Approximate values from a learned model for materials that may not exist (not first-principles results)

Ga₃Cd₅Al₂Lu₂Dy₃ in R3, rhombohedral by ML-DFT-r2SCAN -> interband contribution to ε2 at 0.75 eV 41.4
CrSiSc in Fdd2, orthorhombic by ML-DFT-r2SCAN -> interband contribution to ε2 at 0.75 eV 29.6
Zn₃Ag₁₃ in Amm2, orthorhombic by ML-DFT-r2SCAN -> interband contribution to ε2 at 0.75 eV 34.3
SnGa₂MgBa in I4mm, tetragonal by ML-DFT-r2SCAN -> interband contribution to ε2 at 0.75 eV 31.6
Sc2RuGa in P4/mmm by ML-DFT-r2SCAN -> interband contribution to ε2 at 0.75 eV 13.9
Sn₁₁Ag₅Re₄La₂Sr in Imma, orthorhombic by ML-DFT-r2SCAN -> interband contribution to ε2 at 0.75 eV 28.2
CaAgZnSn2 in I-4m2 by ML-DFT-r2SCAN -> interband contribution to ε2 at 0.75 eV 12.3
In₄SbS₃ in I4/mmm, tetragonal by ML-r2SCAN+rVV10 -> interband contribution to ε2 at 0.75 eV 14.9
BiIn₃Pd₄Ba₂ in P-4m2, tetragonal by ML-DFT-r2SCAN -> interband contribution to ε2 at 0.75 eV 51
CrNbB₄ in Immm, orthorhombic by ML-DFT-r2SCAN -> interband contribution to ε2 at 0.75 eV 56
La₃NbSi₃Au₇ in C2, monoclinic by ML-DFT-r2SCAN -> interband contribution to ε2 at 0.75 eV 37.9
Zr₂TiCu₂Te₂Pd₁₁ in Cmcm, orthorhombic by ML-DFT-r2SCAN -> interband contribution to ε2 at 0.75 eV 33.0
Ca2Mg4B2Ir2Rh in C2 by ML-DFT-r2SCAN -> interband contribution to ε2 at 0.75 eV 35.6
SnNi₃S₄ in C2, monoclinic by ML-DFT-r2SCAN -> interband contribution to ε2 at 0.75 eV 18.7
Al₃Be₄Y₂ in Cmce, orthorhombic by ML-DFT-r2SCAN -> interband contribution to ε2 at 0.75 eV 47.2
Zn₂AuPt in P4/mmm, tetragonal by ML-DFT-r2SCAN -> interband contribution to ε2 at 0.75 eV 33.2
CaTa2ZrN4 in Imma by ML-DFT-r2SCAN -> interband contribution to ε2 at 0.75 eV 36.2
Bi₂AlK in R3m, rhombohedral by ML-r2SCAN+rVV10 -> interband contribution to ε2 at 0.75 eV 3.58
Au₅LaGe₂ in Immm, orthorhombic by ML-DFT-r2SCAN -> interband contribution to ε2 at 0.75 eV 40.4
Zn₃Co₂La₃ in C2/m, monoclinic by ML-DFT-r2SCAN -> interband contribution to ε2 at 0.75 eV 52
Ba2Ag4MnGa3 in P-4m2 by ML-DFT-r2SCAN -> interband contribution to ε2 at 0.75 eV 46.4
ZnSn₄Ge₅ in P4/mmm, tetragonal by ML-DFT-r2SCAN -> interband contribution to ε2 at 0.75 eV 48.2
AmRu₂O₆ in P-3m1, trigonal by ML-r2SCAN+U -> interband contribution to ε2 at 0.75 eV 17.4
BaYSn in P4/nmm by ML-DFT-r2SCAN -> interband contribution to ε2 at 0.75 eV 9.0
FeCaNaO₄ in I4mm, tetragonal by ML-r2SCAN+U -> interband contribution to ε2 at 0.75 eV 4.62
La2YRh4As3 in P-4m2 by ML-DFT-r2SCAN -> interband contribution to ε2 at 0.75 eV 26.1
ZnNa₂Si in P6₃/mmc, hexagonal by ML-DFT-r2SCAN -> interband contribution to ε2 at 0.75 eV 1.30
Sc₅As₄P in I4/m, tetragonal by ML-DFT-r2SCAN -> interband contribution to ε2 at 0.75 eV 2.35
ScHfCuAg in F-43m by ML-DFT-r2SCAN -> interband contribution to ε2 at 0.75 eV 36.7
Pd₃Se₂ in C2/c, monoclinic by ML-DFT-r2SCAN -> interband contribution to ε2 at 0.75 eV 55
Rh₆PtCoZnMnTh₂ in F-43m, cubic by ML-DFT-r2SCAN -> interband contribution to ε2 at 0.75 eV 45.0
BaSe₈Fe₄ in I4/mmm, tetragonal by ML-DFT-r2SCAN -> interband contribution to ε2 at 0.75 eV 11.7